Machine-learning estimates for possibly hypothetical materials (not calculations):

ML-r²SCAN+rVV10 with HSE06 band edges run on Te4O9(0001) on a Sr3BiN(110) substrate finished: band offset VBM(Te4O9) − VBM(Sr3BiN) = -3.20 eV
ML-r²SCAN+rVV10 with HSE06 band edges run on Cmcm CaSO4(010) on Fm-3m KF(100) finished: band offset VBM(CaSO4) − VBM(KF) = 0.45 eV
ML-r²SCAN+rVV10 with HSE06 band edges run on PbTi3O7(100) on a SiC(100) [F-43m] substrate finished: band offset VBM(PbTi3O7) − VBM(SiC) = -1.14 eV
ML-r²SCAN+rVV10 with HSE06 band edges run on Pnma PrScO3(100) on Fm-3m Cs2O(110), fit 2 (remark: 4f levels left out) finished: band offset VBM(PrScO3) − VBM(Cs2O) = -1.98 eV
ML-r²SCAN+rVV10 with HSE06 band edges run on ScN(100) on a Ge(100) substrate finished: band offset VBM(ScN) − VBM(Ge) = -0.84 eV
ML-r²SCAN+rVV10 with HSE06 band edges run on Pbca ZnAs(010) on I-42d CuGaS2(101) finished: band offset VBM(ZnAs) − VBM(CuGaS2) = 0.65 eV
ML-r²SCAN+rVV10 with HSE06 band edges run on MgPSe3(0001) on a GeSb2Te4(0001) substrate, lattice match 2 finished: band offset VBM(MgPSe3) − VBM(GeSb2Te4) = -1.97 eV
ML-r²SCAN+rVV10 with HSE06 band edges run on BaMg2P2(0001) on a BaAgP(11-20) substrate, lattice match 3 finished: band offset VBM(BaMg2P2) − VBM(BaAgP) = -0.95 eV
ML-r²SCAN+rVV10 with HSE06 band edges run on MgAl2O4(100) on an OsSb2(010) substrate finished: band offset VBM(MgAl2O4) − VBM(OsSb2) = -3.64 eV
ML-r²SCAN+rVV10 with HSE06 band edges run on Pna21 MgSiN2(010) on P42/mnm SnO2(110), fit 2 finished: band offset VBM(MgSiN2) − VBM(SnO2) = 1.36 eV
ML-r²SCAN+rVV10 with HSE06 band edges run on P63/mmc BN(0001) on Ima2 Ba2In2O5(100) finished: band offset VBM(BN) − VBM(Ba2In2O5) = -1.13 eV
ML-r²SCAN+rVV10 with HSE06 band edges run on XeF4(100) on an InGaN2(110) [wurtzite (10-10)] substrate finished: band offset VBM(XeF4) − VBM(InGaN2) = -1.47 eV